Output of a DFT surrogate for known or invented materials (not first-principles results).

With ML-r²SCAN, we obtain for Sr3In2UO9 (space group P-3m1) a predicted band gap of 1.92 eV.
With ML-r2SCAN+rVV10, we obtain for Hg8Mg7NbTe8S8 (space group P1) a predicted band gap of 0.09 eV.
With ML-r2SCAN+rVV10, we obtain for NaCd6Al5P4S8 (space group R3m) a predicted band gap of 2.01 eV.
With ML-r²SCAN, we obtain for Zn3NiGa3 (space group C2/m) a predicted band gap of 0.00 eV.